Estimates from a network trained on simulations for materials that may not exist:

Sc2Fe12Ge15AsAu2 [Pmmn] by ML-DFT-r2SCAN => Debye temperature 409 K
BiInO3 [R3c] by ML-r2SCAN+U => Debye temperature 262 K
Sr6Zn2Sn3Rh [P2_1/m] by ML-DFT-r2SCAN => Debye temperature 205 K
Au3TiS4 [P-43m] by ML-r2SCAN+rVV10 => Debye temperature 164 K
BaMg5As4 [P-3m1] by ML-DFT-r2SCAN => Debye temperature 307 K
NiHgGe [F-43m] by ML-DFT-r2SCAN => Debye temperature 173 K
Tm2GeMoO8 [I-4] by ML-DFT-r2SCAN => Debye temperature 344 K
MoCr5Ge2 [P-4m2] by ML-DFT-r2SCAN => Debye temperature 535 K
Y3GaN [Pm-3m] by ML-r2SCAN+rVV10 => Debye temperature 430 K
La2NI3 [Ibam] by ML-DFT-r2SCAN => Debye temperature 146 K
Ca6HfZrCoSn10 [Pm] by ML-DFT-r2SCAN => Debye temperature 240 K
Sc5Se5S2 [P21/m] by ML-DFT-r2SCAN => Debye temperature 361 K